{"formula": "SiTa on a-SiO₂", "xc": "ML-r2SCAN", "remark": "a learned potential made the glass", "work of separation with slabs frozen at the interface geometry [J/m2]": 0.66}
{"formula": "crystalline Mo₃TaN₄ on a-ZrO₂, with 7 O/nm² at the interface", "xc": "ML-r2SCAN", "remark": "a learned potential made the glass", "work of separation with slabs frozen at the interface geometry [J/m2]": 3.87}